Estimated by a model fitted to DFT

formula, method, remark, interface separation energy [J/m^2]
P6_3/mmc MnSb(10-10) on top of Fm-3m LaS(100), estimated r2SCAN+rVV10, -, 1.08
Pnma PrScO3(001) on top of P-4m2 InGaP2(112) [zincblende (110)], estimated r2SCAN+rVV10, -, 1.36
Fd-3m Ge(100) on top of P4/nmm ThOTe(001), estimated r2SCAN+rVV10, -, 0.94
P4/mmm TiAl(101) on P63/mmc BaAgP(0001), estimated r2SCAN+rVV10, this method failed a lab check: work of separation, 0.79
P4/nmm ZrSiSe(001) on top of P4_2/mnm IrO2(100), estimated r2SCAN+rVV10, -, 0.88
Pmmn RuB2(110) on Fm-3m Co2MnSi(110), estimated r2SCAN+rVV10, -, 4.22
Cmc2_1 Mg2PN3(100) on top of Cmc2_1 Si2N2O(100), estimated r2SCAN+rVV10, -, 0.92
P6_3/mmc V2GaC(10-10) on top of Pm-3m NiAl(110), estimated r2SCAN+rVV10, -, 2.02
Cmcm CaAg(010) on top of Pm-3m TbMg(111), estimated r2SCAN+rVV10, -, 1.4
P-6m2 ZrTe(11-20) on top of Fm-3m Rh(111), estimated r2SCAN+rVV10, -, 2.99
P4/nmm ZrS(001) on Pm-3m TmAu(110), estimated r2SCAN+rVV10, -, 1.45
Fd-3m Bi2Ir2O7(100) on top of Fd-3m ZrMo2(100), estimated r2SCAN+rVV10, -, 5.33